Learned estimates of DFT results for real and hypothetical materials (not simulated directly).

| crystal | space group | system | functional | tunnelling percent of conductivity |
|---|---|---|---|---|
| K<sub>4</sub>BeP<sub>2</sub> | R-3m, #166 | temp. 300 K | ML-r2SCAN+rVV10 | 9.1 |